{"compound": "MgP2", "space_group": "Pna21", "system": "Si_P center", "method": "ML-HSE06", "remark": "further charges may be stable", "transition level above valence band (0/-1) [eV]": 1.1}
{"compound": "SrK2H4", "space_group": "I4/mmm", "system": "Cu_Sr center", "method": "ML-HSE06", "remark": "further charges may be stable", "transition level above valence band (0/-1) [eV]": 2.4}
{"compound": "Cd5TeS4", "space_group": "I-4m2", "system": "N_S center", "method": "ML-r²SCAN+rVV10 with HSE06 band edges", "remark": "further charges may be stable", "transition level above valence band (0/-1) [eV]": 0.1}
{"compound": "lithium peroxide (Li2O2)", "space_group": "C2/m", "system": "F_O center", "method": "ML-r²SCAN with HSE06 band edges", "remark": "further charges may be stable", "transition level above valence band (0/-1) [eV]": 2.2}